Machine-learning estimates, not calculations

compound; symmetry; case; method; result
monoclinic HfO2; -; sodium-niobium pair (Na_Hf–Nb_Hf); estimated HSE06; binding energy Eb (neutral pair from neutral constituents, positive means attraction) 3.31 eV
4H-SiC; No. 186; oxygen-fluorine pair (O_Si–F_i); ML-predicted HSE06; binding energy Eb (O_Si• + F_i′ -> (O_Si-F_i)×, positive means attraction) 2.59 eV